| crystal | space group | system | functional | remark | result |
|---|---|---|---|---|---|
| largely disordered TiPt on an a-Al2O3 substrate, with 4.5 O/nm² at the interface | - | - | ML-r²SCAN | a learned potential made the glass; this method failed a lab check | effective work function of the metal on the dielectric 4.38 eV |
| amorphous Fe41Ni26B33 | - | - | ML-r²SCAN | a learned potential made the glass; the modulus is about 15% above a fully relaxed glass's | elastic modulus (E) 188 GPa |
| Ir(111)/1L-α-In2Se3 (tetrahedral In down) contact | - | - | ML-r2SCAN+rVV10 | - | Wad (unrelaxed) 0.91 J/m² |
| zinc(II) sulfide (ZnS) | P63mc | lithium substituting for zinc | ML-r2SCAN with HSE06 band edges | further charges may be stable | (0/-) thermodynamic transition level above the valence band edge 0.28 eV |